{"compound": "amorphous Zr46Hf34Ta20 oxide", "method": "ML-r²SCAN with HSE06's shift", "remark": "a learned potential made the glass; this method failed a lab check", "estimated Tauc gap [eV]": 4.93}
{"compound": "amorphous As5Se39S56", "method": "ML-r²SCAN with HSE06's shift", "remark": "a learned potential made the glass; this method failed a lab check", "estimated Tauc gap [eV]": 1.90}
{"compound": "amorphous As25Te28S29Se18", "method": "ML-r²SCAN with HSE06's shift", "remark": "a learned potential made the glass; this method failed a lab check", "estimated Tauc gap [eV]": 1.07}
{"compound": "amorphous Ge5As4Te91", "method": "ML-r²SCAN with HSE06's shift", "remark": "a learned potential made the glass; this method failed a lab check", "estimated Tauc gap [eV]": 0.51}
{"compound": "non-crystalline Si₀.₈₉Zn₀.₀₉P₀.₀₂ON₀.₆₁₃", "method": "ML-r²SCAN with HSE06's shift", "remark": "a learned potential made the glass; this method failed a lab check", "estimated Tauc gap [eV]": 4.88}
{"compound": "non-crystalline Sb₇Se₈₂S₁₁", "method": "ML-r²SCAN with HSE06's shift", "remark": "a learned potential made the glass; this method failed a lab check", "estimated Tauc gap [eV]": 1.40}
{"compound": "amorphous Sn62Zr38 oxide", "method": "ML-r²SCAN with HSE06's shift", "remark": "a learned potential made the glass; this method failed a lab check", "estimated Tauc gap [eV]": 3.43}
{"compound": "amorphous As25Sb34Se28Ge13", "method": "ML-r²SCAN with HSE06's shift", "remark": "a learned potential made the glass; this method failed a lab check", "estimated Tauc gap [eV]": 0.61}
{"compound": "non-crystalline Ge₄₉P₉Si₁₀S₃₂", "method": "ML-r²SCAN with HSE06's shift", "remark": "a learned potential made the glass; this method failed a lab check", "estimated Tauc gap [eV]": 0.70}
{"compound": "non-crystalline 38.9La₂O₃–52.8HfO₂–8.3ZrO₂ (mol%)", "method": "ML-r²SCAN with HSE06's shift", "remark": "a learned potential made the glass; this method failed a lab check", "estimated Tauc gap [eV]": 5.32}
{"compound": "a-Ge₇Ga₇₃P₂₀", "method": "ML-r²SCAN with HSE06's shift", "remark": "a learned potential made the glass; this method failed a lab check", "estimated Tauc gap [eV]": 1.18}
{"compound": "non-crystalline P₃₀Si₃₁Ga₁₈Te₂₁", "method": "ML-r²SCAN with HSE06's shift", "remark": "a learned potential made the glass; this method failed a lab check", "estimated Tauc gap [eV]": 1.00}
{"compound": "amorphous Ni50Nb40Bi10 oxide", "method": "ML-r²SCAN with HSE06's shift", "remark": "a learned potential made the glass; this method failed a lab check", "estimated Tauc gap [eV]": 3.95}
{"compound": "amorphous Pb53Mg27Te11Bi9 oxide", "method": "ML-r²SCAN with HSE06's shift", "remark": "a learned potential made the glass; this method failed a lab check", "estimated Tauc gap [eV]": 2.92}
{"compound": "non-crystalline 37.9Nb₂O₅–23.4La₂O₃–38.7ZrO₂ (mol%)", "method": "ML-r²SCAN with HSE06's shift", "remark": "a learned potential made the glass; this method failed a lab check", "estimated Tauc gap [eV]": 4.50}
{"compound": "amorphous Hf50Y37Si13 oxide", "method": "ML-r²SCAN with HSE06's shift", "remark": "a learned potential made the glass; this method failed a lab check", "estimated Tauc gap [eV]": 5.64}
{"compound": "amorphous Mg68La32 oxynitride with 55% N", "method": "ML-r²SCAN with HSE06's shift", "remark": "a learned potential made the glass; this method failed a lab check", "estimated Tauc gap [eV]": 2.71}
{"compound": "non-crystalline 65.4SiO₂–23.5La₂O₃–11.1TiO₂ (mol%)", "method": "ML-r²SCAN with HSE06's shift", "remark": "a learned potential made the glass; this method failed a lab check", "estimated Tauc gap [eV]": 4.77}
{"compound": "non-crystalline Al₀.₈₉Si₀.₁₁O₀.₃₀₈N₀.₈₃₂", "method": "ML-r²SCAN with HSE06's shift", "remark": "a learned potential made the glass; this method failed a lab check", "estimated Tauc gap [eV]": 4.15}
{"compound": "non-crystalline 51La₂O₃-49Y₂O₃ (mol%)", "method": "ML-r²SCAN with HSE06's shift", "remark": "a learned potential made the glass; this method failed a lab check", "estimated Tauc gap [eV]": 5.05}
{"compound": "non-crystalline Hf₀.₇₄Al₀.₂₆O₁.₀₇₅N₀.₅₃", "method": "ML-r²SCAN with HSE06's shift", "remark": "a learned potential made the glass; this method failed a lab check", "estimated Tauc gap [eV]": 3.74}
{"compound": "a-Si₁₅Nb₈₅", "method": "ML-r²SCAN with HSE06's shift", "remark": "a learned potential made the glass; this method failed a lab check", "estimated Tauc gap [eV]": 2.87}
{"compound": "amorphous N53Si40B7 oxide", "method": "ML-r²SCAN with HSE06's shift", "remark": "a learned potential made the glass; this method failed a lab check", "estimated Tauc gap [eV]": 4.72}
{"compound": "non-crystalline Si₀.₈₃La₀.₁₇O₀.₅₈₉N₀.₈₈₄", "method": "ML-r²SCAN with HSE06's shift", "remark": "a learned potential made the glass; this method failed a lab check", "estimated Tauc gap [eV]": 4.64}
{"compound": "amorphous Sb60Si19Te21", "method": "ML-r²SCAN with HSE06's shift", "remark": "a learned potential made the glass; this method failed a lab check", "estimated Tauc gap [eV]": 0.29}
{"compound": "amorphous Si78Co16Y6 oxynitride with 50% N", "method": "ML-r²SCAN with HSE06's shift", "remark": "a learned potential made the glass; this method failed a lab check", "estimated Tauc gap [eV]": 3.99}
{"compound": "non-crystalline Al₂₂Si₈Te₅₅Fe₁₅", "method": "ML-r²SCAN with HSE06's shift", "remark": "a learned potential made the glass; this method failed a lab check", "estimated Tauc gap [eV]": 1.23}
{"compound": "non-crystalline Sb₁₇Si₃Te₈₀", "method": "ML-r²SCAN with HSE06's shift", "remark": "a learned potential made the glass; this method failed a lab check", "estimated Tauc gap [eV]": 0.54}
{"compound": "amorphous As25Sb7Sn11Pb57", "method": "ML-r²SCAN with HSE06's shift", "remark": "a learned potential made the glass; this method failed a lab check", "estimated Tauc gap [eV]": 0.73}
{"compound": "non-crystalline 68.4HfO₂–25Al₂O₃–6.6Ta₂O₅ (mol%)", "method": "ML-r²SCAN with HSE06's shift", "remark": "a learned potential made the glass; this method failed a lab check", "estimated Tauc gap [eV]": 5.18}
{"compound": "non-crystalline Ge₅₅S₃₄Se₁₁", "method": "ML-r²SCAN with HSE06's shift", "remark": "a learned potential made the glass; this method failed a lab check", "estimated Tauc gap [eV]": 0.71}
{"compound": "non-crystalline Hf₀.₈₉La₀.₁₁O₀.₆₁₆N₀.₈₈₆", "method": "ML-r²SCAN with HSE06's shift", "remark": "a learned potential made the glass; this method failed a lab check", "estimated Tauc gap [eV]": 3.07}